Approximate values from a learned model for real and hypothetical materials

Formula  Space group  Method  Remark  Largest local spin moment inside an integration sphere [μ_B]
MnV2Te4  C2/m  ML-r2SCAN  -  4.3
monoclinic intermetallic Y₈NiTm₂  C2/m  ML-r2SCAN  4f moments left out  0.3
orthorhombic Sr₂MnC₆ (strontium manganese carbide)  Pbam  ML-r2SCAN  -  2.3
IrRu$_2$  P6$_3$/mmc  ML-r2SCAN  -  0.4
Ti$_2$MnCo  P4/mmm  ML-r2SCAN  -  1.1
ErCrGe2  Cmcm  ML-r2SCAN  4f moments left out  3.0
EuTcO$_3$  Pnma  ML-r2SCAN  -  6.6
La$_4$MnAlInPd  P$\bar{4}$3m  ML-r2SCAN  -  4.0
Na$_2$Cu$_6$AgPd$_2$O$_9$  C2/m  ML-r²SCAN+U  -  0.6
BaCaNi2F8  P-1  ML-r²SCAN+U  -  1.7
Fe2Sn9In  P4/mmm  ML-r2SCAN  -  2.5
C$_5$H$_5$Cl$_2$CuNO  P2$_1$/c  ML-r²SCAN+rVV10  -  0.6
CuSc$_2$S$_4$  Fd$\bar{3}$m  ML-r2SCAN  -  0.2
RbCu$_3$Se$_2$  C2  ML-r²SCAN+rVV10  -  0.5
YHf2ScTaFe17Co2  R3m  ML-r2SCAN  -  2.6
Li$_2$Zn$_{14}$Fe$_{10}$Sb$_7$O$_{47}$  P3m1  ML-r²SCAN+U  -  4.0
Ca3Mn2W3C6  P2  ML-r2SCAN  -  2.4
WIr$_5$  Cmmm  ML-r2SCAN  -  0.4
Ta$_3$Mo$_2$Pd  P4/mmm  ML-r2SCAN  -  0.3
RbRhNpSe3  P21/m  ML-r²SCAN+rVV10  -  3.3
Ba$_4$Np$_3$Ga$_4$Ag$_3$Se$_{16}$  Cmcm  ML-r²SCAN+rVV10  -  3.8
LaCo$_4$B  P6/mmm  ML-r2SCAN  -  1.8
MnV$_9$Ga$_3$Cu$_3$  Pmmm  ML-r2SCAN  -  2.6
SrMn$_2$Si$_4$O$_{12}$  P1  ML-r²SCAN+U  -  3.4
Y2Fe2Ir3P4  Fmmm  ML-r2SCAN  -  1.6
GdNi4P4Ir4Au2  P42/n  ML-r2SCAN  -  7.0
K3LiU2S6  C2/m  ML-r²SCAN+rVV10  -  1.9
AgCaCrMoO6  Pc  ML-r²SCAN+U  -  2.4
ScVRu  Imma  ML-r2SCAN  -  0.4
PtCu$_2$Be$_9$  P$\bar{4}$m2  ML-r2SCAN  -  0.3
Cr$_5$Ag$_6$Si  Immm  ML-r2SCAN  -  3.5
Fe3LiSb12  Pmmm  ML-r2SCAN  -  1.8